compound & symmetry & system & theory & remark & result \\
\hline
Na$_{3}$CuTa$_{4}$O$_{12}$ & P4$_{2}$/nmc, no. 137 & (100) surface plane & ML-r²SCAN & - & ionization potential 3.52 eV \\
Fe$_{2}$Ge$_{2}$O$_{7}$ & C2/c, no. 15 & Co incorporated on the Fe sublattice & ML-r²SCAN with HSE06 band edges & further charges may be stable & transition level above valence band (+1/0) 1.34 eV \\
In$_{0.25}$Ga$_{0.75}$As$_{0.1875}$Sb$_{0.8125}$/In$_{0.3125}$Al$_{0.6875}$As$_{0.5625}$Sb$_{0.4375}$ heterojunction grown on In$_{0.875}$Ga$_{0.125}$As(001) & - & - & ML-HSE06 with spin–orbit coupling & this method failed a lab check & hole barrier from the first layer into the second 0.59 eV \\
amorphous GeAsSbSe (atomic ratio Ge:As:Sb:Se = 10:33:13:44) & - & - & an ML model of a learned potential & - & density 4.59 g/cm³ \\
Cu(001) on MoSi2(101) (molybdenum disilicide structure) & - & - & ML-r²SCAN+rVV10 & this method failed a lab check & work of separation 3.43 J/m² \\
Rb$_{2}$AgTiF$_{6}$ & Immm, no. 71 & - & ML-r²SCAN+U and HSE06 & - & electronic permittivity 2.30 \\
MnGa$_{3}$ & P4$_{2}$/mnm, no. 136 & - & ML-r²SCAN+rVV10 & - & energy of formation -0.10 eV per atom \\
AuGaSeS & Cc, no. 9 & (010) surface plane & ML-r²SCAN+rVV10 & - & ionization potential 6.09 eV \\